Neural-network predictions

With ML-r²SCAN, we obtain for Cu$_{3}$S$_{4}$Se (space group Pmn2$_{1}$, no. 31) an interband ε2 (1.25 eV) of 5.71.
With ML-r²SCAN, we obtain for AgAlLaPr (space group Amm2, no. 38) an interband ε2 (1.25 eV) of 29.1.
With ML-r²SCAN, we obtain for Ga$_{4}$Ti$_{2}$Tm (space group I4/mmm, no. 139) an interband ε2 (1.25 eV) of 22.9.
With ML-r²SCAN, we obtain for Ga$_{3}$Ni$_{2}$Zr$_{3}$ (space group P6$_{3}$/mcm, no. 193) an interband ε2 (1.25 eV) of 30.3.
With ML-r²SCAN, we obtain for MgRu$_{2}$Sc$_{2}$ (space group C2/c, no. 15) an interband ε2 (1.25 eV) of 29.8.
With ML-r²SCAN, we obtain for Fe$_{2}$Ni$_{4}$PtSi$_{5}$ (space group Ibam, no. 72) an interband ε2 (1.25 eV) of 26.2.
With ML-r²SCAN, we obtain for Au$_{3}$CuSb$_{2}$ (space group I4/mmm, no. 139) an interband ε2 (1.25 eV) of 35.7.
With ML-r²SCAN, we obtain for AgCa$_{2}$Pd$_{4}$Sn$_{3}$ (space group P-4m2, no. 115) an interband ε2 (1.25 eV) of 19.5.
Calculations on Au$_{2}$Ca$_{2}$In (space group C2/m, no. 12) with ML-r²SCAN yield an interband ε2 (1.25 eV) of 24.1.
Calculations on HfPd$_{9}$Sb$_{2}$ (space group P4/mmm, no. 123) with ML-r²SCAN yield an interband ε2 (1.25 eV) of 29.5.
Calculations on Ho$_{4}$In$_{5}$Pd$_{2}$ (space group P2/m, no. 10) with ML-r²SCAN yield an interband ε2 (1.25 eV) of 27.9.
With ML-r²SCAN, we obtain for Al$_{15}$Cu$_{28}$Si$_{4}$Zn$_{5}$ (space group P-4n2, no. 118) an interband ε2 (1.25 eV) of 28.3.
Calculations on Ba$_{2}$NNiPd (space group P4/mmm, no. 123) with ML-r²SCAN yield an interband ε2 (1.25 eV) of 11.1.
With ML-r²SCAN, we obtain for Hf6Tl5In4Ga2Pd19 (space group I4mm) an interband ε2 (1.25 eV) of 29.5.
Calculations on Ge$_{3}$NSc$_{8}$Se$_{4}$ (space group R-3m, no. 166) with ML-r²SCAN yield an interband ε2 (1.25 eV) of 13.8.
With ML-r²SCAN, we obtain for Co$_{3}$Ga$_{2}$MgRh$_{2}$ (space group Pn-3m, no. 224) an interband ε2 (1.25 eV) of 31.8.